Estimates, from a fitted model

ML-estimated workfunction [electron volts]:
Zr0.8Hf0.2C0.98 = 3.98